Surrogate-model predictions.

| formula | theory | remark | work of adhesion W_ad for rigid separation [J/m²] |
|---|---|---|---|
| Zr3Rh/amorphous HfO2 interface | ML-DFT (r2SCAN) | a learned potential made the glass | 3.5 |
| Fe3Nb/amorphous ZrO2 interface | ML-DFT (r2SCAN) | a learned potential made the glass | 2.9 |
| crystalline Ta3OsN4/amorphous Al2O3 interface | ML-DFT (r2SCAN) | a learned potential made the glass | 1.1 |
| Fe3Pt/amorphous HfO2 interface | ML-DFT (r2SCAN) | a learned potential made the glass | 2.0 |